Estimates from a network trained on simulations for known or invented materials:

ScLu3(VO4)4 (Cm) was studied in ML-r2SCAN, where its splitting between the top valence band and the next same-spin band equals 0.038 eV.
Within ML-r²SCAN+U, Sr2V2GaMoO8 (P3) is found to have a splitting between the top valence band and the next same-spin band of 0.023 eV.
Sr3IrO6 (R-3) was studied in ML-r2SCAN, where its splitting between the top valence band and the next same-spin band equals 0.017 eV.
MnZr2S6 (P-3m1) was studied in ML-r²SCAN+rVV10, where its splitting between the top valence band and the next same-spin band equals 0.012 eV.
CsKCuBr4 (Cmme) was studied in ML-r²SCAN+rVV10, where its splitting between the top valence band and the next same-spin band equals 0.081 eV.
Within ML-r²SCAN+rVV10, Cs2OsBr4F2 (I4/mmm) is found to have a splitting between the top valence band and the next same-spin band of 0.533 eV.
Within ML-r²SCAN+U, AlVTiO6 (P-31c) is found to have a splitting between the top valence band and the next same-spin band of 0.018 eV.
Within ML-r2SCAN, Na5V6Co3WO20 (P-3m1) is found to have a splitting between the top valence band and the next same-spin band of 0.009 eV.
Within ML-r²SCAN+rVV10, BaAgPuSe3 (Cmcm) is found to have a splitting between the top valence band and the next same-spin band of 0.044 eV.
Within ML-r²SCAN+U, Ca8Mo15SbO32 (C2) is found to have a splitting between the top valence band and the next same-spin band of 0.024 eV.
K2PaNpP4 (P2/m) was studied in ML-r2SCAN, where its splitting between the top valence band and the next same-spin band equals 0.111 eV.
Within ML-r²SCAN+U, SrCuNiCl6 (C2) is found to have a splitting between the top valence band and the next same-spin band of 0.116 eV.